# Properties predicted by machine learning for real and hypothetical materials

We ran ML-DFT (r2SCAN) on Y4MnV8FeIr6 in Cmmm, No. 65 and found that its intensity reflection coefficient at 550 nm is 56 %.
When Pd4PtCu3 in I4/mmm is calculated with ML-DFT (r2SCAN), the intensity reflection coefficient at 550 nm is 65 %.
We ran ML-DFT (r2SCAN) on Ca3Ag7Zn2 in R-3m, No. 166 and found that its intensity reflection coefficient at 550 nm is 81 %.
When TiTaRuRh in F-43m is calculated with ML-DFT (r2SCAN), the intensity reflection coefficient at 550 nm is 46 %.
When Ca3Ga3Al2 in Cmcm is calculated with ML-DFT (r2SCAN), the intensity reflection coefficient at 550 nm is 57 %.
When Ca2YZn3In3Sn3 in P4mm, No. 99 is calculated with ML-DFT (r2SCAN), the intensity reflection coefficient at 550 nm is 67 %.
When CaWGe3 in I4mm, No. 107 is calculated with ML-DFT (r2SCAN), the intensity reflection coefficient at 550 nm is 50 %.
When Ca2TiIr3 in Cmmm, No. 65 is calculated with ML-DFT (r2SCAN), the intensity reflection coefficient at 550 nm is 52 %.
We ran ML-DFT (r2SCAN) on BaSr12Ag6 in Im-3, No. 204 and found that its intensity reflection coefficient at 550 nm is 64 %.
We ran ML-DFT (r2SCAN) on BaMg3Ni in Pm-3m and found that its intensity reflection coefficient at 550 nm is 52 %.
When WCo2GaAl4 in I4/mmm, No. 139 is calculated with ML-DFT (r2SCAN), the intensity reflection coefficient at 550 nm is 47 %.
When Sc4SnB2Te in P-6m2, No. 187 is calculated with ML-DFT (r2SCAN), the intensity reflection coefficient at 550 nm is 46 %.
We ran ML-DFT (r2SCAN) on YNb6Se8 in P-3, No. 147 and found that its intensity reflection coefficient at 550 nm is 45 %.
When HfPd9Ge2 in P4/mmm, No. 123 is calculated with ML-DFT (r2SCAN), the intensity reflection coefficient at 550 nm is 62 %.
When Pd3Sn2P in P63mc, No. 186 is calculated with ML-DFT (r2SCAN), the intensity reflection coefficient at 550 nm is 59 %.
When Mg3MoRu2 in P4/mmm, No. 123 is calculated with ML-DFT (r2SCAN), the intensity reflection coefficient at 550 nm is 56 %.
When Mo6RuSi in Pm-3 is calculated with ML-DFT (r2SCAN), the intensity reflection coefficient at 550 nm is 64 %.
When Sr2Ag4Nb2Ga in I4/mmm, No. 139 is calculated with ML-DFT (r2SCAN), the intensity reflection coefficient at 550 nm is 51 %.
When BaPd2Ga3 in Cmcm, No. 63 is calculated with ML-DFT (r2SCAN), the intensity reflection coefficient at 550 nm is 54 %.
When MnCrTe4 in Cm, No. 8 is calculated with ML-r2SCAN+rVV10, the intensity reflection coefficient at 550 nm is 42 %.
We ran ML-DFT (r2SCAN) on Sc9Mn20Al6Sn10 in Pmmm and found that its intensity reflection coefficient at 550 nm is 50 %.
When Ga3Cu4SiTe2Pd12 in P21/m, No. 11 is calculated with ML-DFT (r2SCAN), the intensity reflection coefficient at 550 nm is 57 %.
When Cr5NdSe6 in C2/m is calculated with ML-r2SCAN+rVV10, the intensity reflection coefficient at 550 nm is 24 %.
When BaIr2Ga2B in P4/mmm, No. 123 is calculated with ML-DFT (r2SCAN), the intensity reflection coefficient at 550 nm is 41 %.